Learned estimates of DFT results (not first-principles results):

Q: What does ML-hybrid DFT (HSE06) give for Zr2Cu4SeO6 (Pnma)?
A: The predicted band gap is 1.11 eV.

Task: estimate the ML model of an optimally tuned hybrid with spin-orbit coupling result for TlO2 (I4/mmm).
Answer: predicted band gap 1.26 eV

Task: estimate the ML-hybrid DFT (HSE06) result for Hg2SeS (P3m1).
Answer: predicted band gap 0.00 eV

Q: What does ML-hybrid DFT (HSE06) give for Li2ScZrSb8O15N (C2)?
A: The predicted band gap is 3.18 eV.

Task: estimate the ML-hybrid DFT (HSE06) result for BiPO3 (P63/mmc).
Answer: predicted band gap 1.68 eV

Q: What does ML-hybrid DFT (HSE06) give for RbTl3S2 (C2/m)?
A: The predicted band gap is 1.30 eV.

Task: estimate the ML-hybrid DFT (HSE06) result for C5H5N3O4 (P2_1/c).
Answer: predicted band gap 3.82 eV

Q: What does ML-hybrid DFT (HSE06) give for PdPbSbS3 (C2)?
A: The predicted band gap is 0.77 eV.

Q: What does ML-hybrid DFT (HSE06) give for C5H12ClGaO (P1)?
A: The predicted band gap is 6.12 eV.

Task: estimate the ML-hybrid DFT (HSE06) result for KBiMgS3 (P2_1/m).
Answer: predicted band gap 2.73 eV

Q: What does ML-hybrid DFT (HSE06) give for CsTl2Br3 (Cmcm)?
A: The predicted band gap is 3.51 eV.

Task: estimate the ML-GW (G0W0@HSE06) result for ZnCd2HgSe4 (P1).
Answer: predicted band gap 1.67 eV

Task: estimate the ML-HSE06+D3 result for BaSrTeS (R-3m).
Answer: predicted band gap 2.47 eV

Task: estimate the ML-hybrid DFT (HSE06) result for CuMn2WO6 (P1).
Answer: predicted band gap 2.26 eV

Q: What does ML-hybrid DFT (HSE06) give for Sb3Se3I (R-3)?
A: The predicted band gap is 0.57 eV.

Q: What does ML-DD-r²SCANH with spin-orbit coupling give for CaBi2Nb2O9 (P-1)?
A: The predicted band gap is 4.36 eV.

Task: estimate the ML-hybrid DFT (HSE06) result for Rb4Cd3Cl10 (P-1).
Answer: predicted band gap 4.66 eV

Q: What does ML-hybrid DFT (HSE06) give for C7H3ZnN2O2S (P2_1/c)?
A: The predicted band gap is 3.35 eV.

Q: What does ML-hybrid DFT (HSE06) give for KCu2Sb (P2_1/m)?
A: The predicted band gap is 0.30 eV.

Q: What does ML-hybrid DFT (HSE06) give for NbV7Cu4Te16 (Amm2)?
A: The predicted band gap is 0.00 eV.

Q: What does ML-GW (G0W0@r²SCAN) give for Li2RuF6 (P4_2/mnm)?
A: The predicted band gap is 3.73 eV.

Task: estimate the ML-hybrid DFT (HSE06) result for Ca2Co4Cu2B2O11 (C2/c).
Answer: predicted band gap 2.89 eV

Q: What does ML-hybrid DFT (HSE06) give for La4O4Se3 (Amm2)?
A: The predicted band gap is 2.27 eV.

Task: estimate the ML-hybrid DFT (HSE06) result for P2SeF4 (P1).
Answer: predicted band gap 4.03 eV